Estimated by a model fitted to DFT

hexagonal Ti₂GaC(0001)/cubic YH₂(111) interface by surrogate r2SCAN+rVV10 → work of separation (WoS) 2.33 J/m^2
C2/m Ni3Sn4(001) on P-4m2 InGaSb2(100) [zincblende (110)] by surrogate r2SCAN+rVV10 (remark: this method failed a lab check: work of separation) → work of separation (WoS) 1.11 J/m^2
Pm-3m VTc(100) on Fm-3m Rb2SnCl6(111) by surrogate r2SCAN+rVV10 (remark: this method failed a lab check: work of separation) → work of separation (WoS) 2.02 J/m^2
bcc Cr(100)/orthorhombic SrZrO₃(010) interface by surrogate r2SCAN+rVV10 (remark: this method failed a lab check: work of separation) → work of separation (WoS) 1.92 J/m^2
cubic AuZn(110)/hexagonal Be(0001) interface by surrogate r2SCAN+rVV10 → work of separation (WoS) 2.33 J/m^2
cubic ScN(100)/cubic Si(110) interface by surrogate r2SCAN+rVV10 → work of separation (WoS) 1.71 J/m^2
R-3m RbLaS2(10-14) on Pmn21 Te2SO7(010) by surrogate r2SCAN+rVV10 → work of separation (WoS) 0.25 J/m^2
orthorhombic Cu₂SnTe₃(010)/orthorhombic PtGe(101) interface by surrogate r2SCAN+rVV10 → work of separation (WoS) 1.07 J/m^2
NaCl-type PaAs(100)/orthorhombic Y₃Ge₅(011) interface by surrogate r2SCAN+rVV10 → work of separation (WoS) 1.56 J/m^2
hexagonal InGaO₃(101̄2)/tetragonal BaAu₂O₄(100) interface by surrogate r2SCAN+rVV10 → work of separation (WoS) 1.63 J/m^2
antiperovskite Ti₃AlC(100)/rhombohedral RbErO₂(0001) interface by surrogate r2SCAN+rVV10 (remark: this method failed a lab check: work of separation) → work of separation (WoS) 0.3 J/m^2
Pm-3m Ti3AlN(100) on C2/m BiSe2(100) by surrogate r2SCAN+rVV10 (remark: this method failed a lab check: work of separation) → work of separation (WoS) 2.85 J/m^2
α-Ta(100)/tetragonal CuAu(101) interface by surrogate r2SCAN+rVV10 → work of separation (WoS) 3.78 J/m^2
TiAl3-type NbGa₃(001)/cubic YNiBi(110) interface by surrogate r2SCAN+rVV10 (remark: this method failed a lab check: work of separation) → work of separation (WoS) 2.13 J/m^2
rock-salt ThGe(100)/CsCl-type TbMg(100) interface by surrogate r2SCAN+rVV10 → work of separation (WoS) 2.08 J/m^2
Pm-3m LaPd3(110) on Ama2 Sr2SnS4(010) by surrogate r2SCAN+rVV10 (remark: this method failed a lab check: work of separation) → work of separation (WoS) 1.34 J/m^2
Au(111) on W-ended W2B(001) (CuAl2 structure) by surrogate r2SCAN+rVV10 (remark: this method has passed no lab check, and failed one on pairs that react) → interfacial cleavage energy 3.94 J/m^2
P-4m2 AlGaAs2(112) [zincblende (110)] on Pm-3m SrTiO3(110) by surrogate r2SCAN+rVV10 → work of separation (WoS) 1.45 J/m^2
hexagonal HfB₂(0001)/tetragonal MoSi₂(101) interface by surrogate r2SCAN+rVV10 → work of separation (WoS) 4.54 J/m^2
hexagonal YCuO₂(112̄0)/cubic NaBr(100) interface by surrogate r2SCAN+rVV10 → work of separation (WoS) 0.57 J/m^2
Imm2 Cu2GeTe3(101) on Fd-3m C(110) by surrogate r2SCAN+rVV10 (remark: this method failed a lab check: work of separation) → work of separation (WoS) 2.33 J/m^2
R-3c MgCO3(10-14) on P63/mmc SrAgP(0001) by surrogate r2SCAN+rVV10 → work of separation (WoS) 0.74 J/m^2
orthorhombic ScGe(010)/cubic Xe(111) interface by surrogate r2SCAN+rVV10 (remark: this method failed a lab check: work of separation) → work of separation (WoS) 0.18 J/m^2
Cmcm Y3Ge4(001) on I41/a CaZnF4(001) by surrogate r2SCAN+rVV10 (remark: this method failed a lab check: work of separation) → work of separation (WoS) 1.53 J/m^2
cubic TiPtGe(100)/tetragonal AlInAs₂(100) [zincblende (110)] interface by surrogate r2SCAN+rVV10 → work of separation (WoS) 1.71 J/m^2
I4/mcm Ta2Ni(211) on P4/nmm NdSF(001) by surrogate r2SCAN+rVV10 (remark: this method failed a lab check: work of separation) → work of separation (WoS) 2.18 J/m^2
TiSi₂(021) (Cmcm)/cubic NbN(100) interface by surrogate r2SCAN+rVV10 → work of separation (WoS) 1.75 J/m^2
B2 ThTe(110)/orthorhombic Pd₃Te₂(010) interface by surrogate r2SCAN+rVV10 → work of separation (WoS) 2.09 J/m^2
hexagonal Nd(0001)/cubic MgAu(110) interface by surrogate r2SCAN+rVV10 → work of separation (WoS) 2.08 J/m^2
P63/mmc Dy(10-11) on P4/mmm PdHg(110) by surrogate r2SCAN+rVV10 → work of separation (WoS) 2.68 J/m^2
Pm-3m NdCd(110) on P-3m1 Rb2PtC2(10-10) by surrogate r2SCAN+rVV10 (remark: this method failed a lab check: work of separation) → work of separation (WoS) 0.65 J/m^2
orthorhombic Rb₂PtS₂(011)/rhombohedral RbIO₃(112̄0) interface by surrogate r2SCAN+rVV10 → work of separation (WoS) 0.53 J/m^2